Machine-learning estimates, not calculations

ML-hybrid DFT (HSE06) gives the Sn-Na pair (Sn_B–Na_i) in h-boron nitride a binding energy Eb for (Sn_B-Na_i)^-2 from Sn_B^-1 + Na_i^-1 (positive = bound) of 1.59 eV.
surrogate hybrid DFT (HSE06) gives B on Ga's site next to Ca on Ga's site in beta-Ga2O3 (space group C2/m) a binding energy Eb for (B_Ga-Ca_Ga)^-1 from B_Ga^0 + Ca_Ga^-1 (positive = bound) of 0.42 eV.
ML-estimated hybrid DFT (HSE06) predicts that the Se-H pair (Se_O–H_i) in baddeleyite-type hafnium dioxide (remark: shallow levels aren't counted) has a (+1/+3) level relative to the valence band maximum of 1.64 eV.
ML-hybrid DFT (HSE06) gives the C-Ca pair (C_N–Ca_Si) in β-trisilicon tetranitride (space group P6_3/m) (remark: shallow levels aren't counted) a (−3/−2) level relative to the valence band maximum of 3.87 eV.
ML-hybrid DFT (HSE06) gives Ag on C's site next to Be on Si's site in 4H-SiC (space group P63mc) a binding energy Eb for neutral defects (positive = bound) of 3.89 eV.
surrogate hybrid DFT (HSE06) predicts that the B-Ge pair (B_Ge–Ge_i) in germanium-I has a binding energy Eb for (B_Ge-Ge_i)^+1 from B_Ge^-1 + Ge_i^+2 (positive = bound) of 1 eV.
ML-predicted hybrid DFT (HSE06) predicts that the Ga-W pair (Ga_Al–W_Al) in 2H-aluminium nitride has a binding energy Eb for (Ga_Al-W_Al)^+1 from Ga_Al^0 + W_Al^+1 (positive = bound) of -0.04 eV.
ML-hybrid DFT (HSE06) gives Ta on Mo's site next to interstitial Cl in 2H-MoS2 (space group P63/mmc) a binding energy Eb for neutral defects (positive = bound) of 1.63 eV.